Estimates, from a fitted model

compound | ML-estimated thermal conductivity [W/mK]
AgCsS, 0.61
Ir0.39Nb0.61C, 19.3
Zr6.16Nb0.06Mn0.73S2.05, 5.4
ZnYb2I6Cl2, 0.68
Ti1.007Se0.7S1.3, 3.69
Fe2GeTeO6, 2.35
Ag0.5Ge0.5 [P63/mmc], 30.7
BiMgRb, 2.57
EuTeBr [P4/nmm], 2.04
CaH2F2, 4.04
Cr2MnSe4, 2.90
MnSb4F2O6, 1.44
ZnNiP, 21.5
Fe4S12Sm, 3.73
NaY(MoO4)2, 2.98
XeBr2, 1.06
Cu0.88Ag0.096Li0.004InTe2, 2.50
AgReSeO5 [P-1], 1.05
NbCu3Se1.05S2.95, 2.97
AgSn2As3O12, 4.20
GePbO2, 2.68
Dy6Al10CuO25, 5.5
CeOSb, 3.66
RhTi3Ba4O12, 1.64